These calculated values have been blurred a little, so none is exact

{"formula": "polar orthorhombic HfO2", "case": "substitutional Sr on the Hf site directly beside a vacancy on the O sublattice", "xc": "approximate HSE06", "binding energy with pair and constituents neutral [eV]": 7.25}